Estimates, from a fitted model

For each compound: ML-estimated volume per atom [Å^3]; ML-estimated characteristic Debye temperature [K]; ML-estimated heat conductivity [W m⁻¹ K⁻¹]; ML-estimated highest phonon frequency ω_max [wavenumbers]
PrSiK 31.5, 224, 1.59, 260
MgSmPS 22.1, 364, 3.07, 330
Al7O10 8.50, 1040, 35.9, 750
CsFeBN3O11 13.69, 298, 2.08, 1700
Rb2H5PtClO4 14.63, 211, 1.17, 2700
CuH4C4O8 10.58, 338, 2.74, 3100
RhCs3Cl6 [P-31c, #163] 33.6, 139, 0.58, 330
Cs2LiScF6 17.10, 271, 1.32, 510
MoNa2C3SN3 [I41/amd, #141] 16.34, 269, 2.75, 2100
TeAs2Cl4O14 16.68, 212, 2.16, 1100
H8WC3I4N2O2 [P21/c] 17.09, 163, 1.54, 3100
EuLiO2 12.55, 392, 4.83, 540
Cu2CdGd2O6 12.51, 353, 2.99, 610
Si4H7FINO 15.81, 211, 1.50, 2600
LuB2IO4 15.03, 294, 3.81, 1500
Co3Fe4O26SiV6 12.09, 502, 2.94, 970